Surrogate-model predictions

crystal  method  remark  result
rhombohedral Cs$_{2}$O(0001) covered by cubic ZrO$_{2}$(111)  surrogate r2SCAN+rVV10  -  ideal work of separation (W$_{sep}$) 0.41 J/m2
Sb2Te3(0001) covered by Cs2PtCl6(111)  surrogate r2SCAN+rVV10  -  ideal work of separation (W$_{sep}$) 0.23 J/m2
hexagonal Ti$_{2}$InN(0001) covered by orthorhombic IrGe(011)  surrogate r2SCAN+rVV10  -  ideal work of separation (W$_{sep}$) 4.39 J/m2
monoclinic Ni$_{3}$Sn$_{4}$(001) covered by cubic Ti$_{3}$AlC(111)  surrogate r2SCAN+rVV10  -  ideal work of separation (W$_{sep}$) 3.16 J/m2
hexagonal Li$_{3}$N(11$\bar{2}$0) covered by tetragonal Sr$_{3}$Ti$_{2}$O$_{7}$(001)  surrogate r2SCAN+rVV10  -  ideal work of separation (W$_{sep}$) 1.03 J/m2
cubic HgF$_{2}$(111) covered by tetragonal RuO$_{2}$(101)  surrogate r2SCAN+rVV10  this method failed a lab check: work of separation  ideal work of separation (W$_{sep}$) 1.51 J/m2
P-3m1 TiSe2(0001) on P63/mmc Ti2InN(0001)  surrogate r2SCAN+rVV10  -  ideal work of separation (W$_{sep}$) 2.7 J/m2
tetragonal SnO$_{2}$(101) covered by monoclinic Pd$_{5}$B$_{2}$(100)  surrogate r2SCAN+rVV10  this method failed a lab check: work of separation  ideal work of separation (W$_{sep}$) 3.11 J/m2
orthorhombic Rb$_{2}$PtS$_{2}$(011) covered by cubic TaN(100)  surrogate r2SCAN+rVV10  this method failed a lab check: work of separation  ideal work of separation (W$_{sep}$) 0.68 J/m2
hexagonal Ru(10$\bar{1}$1) covered by cubic TiIr$_{3}$(100)  surrogate r2SCAN+rVV10  -  ideal work of separation (W$_{sep}$) 5.7 J/m2
cubic Li$_{2}$AgSb(110) covered by W(100) [Im$\bar{3}$m]  surrogate r2SCAN+rVV10  this method failed a lab check: work of separation  ideal work of separation (W$_{sep}$) 2.44 J/m2
TiSi$_{2}$(111) [Fddd] covered by orthorhombic YSi(111)  surrogate r2SCAN+rVV10  -  ideal work of separation (W$_{sep}$) 2.21 J/m2
cubic YP(100) covered by cubic Ca(111)  surrogate r2SCAN+rVV10  -  ideal work of separation (W$_{sep}$) 1.1 J/m2
F-43m ZnS(100) on Fm-3m CeO2(110)  surrogate r2SCAN+rVV10  -  ideal work of separation (W$_{sep}$) 1.01 J/m2
tetragonal AgInTe$_{2}$(110) covered by cubic FeSi(110)  surrogate r2SCAN+rVV10  -  ideal work of separation (W$_{sep}$) 1.71 J/m2
CuPd(110) deposited on VSi$_{2}$(0001) (C40 structure)  surrogate r2SCAN+rVV10  this method has passed no lab check, and failed one on pairs that react  separation work 3.86 J/m2